Compound & Symmetry & Case & Functional & Remark & ε(+/0) − E$_v$ [eV] \\
\hline
Ge$_3$SiO$_8$ & P3$_2$21, No. 154 & germanium-site antimony & ML-r2SCAN with HSE06 band edges & further charges may be stable & 3.8 \\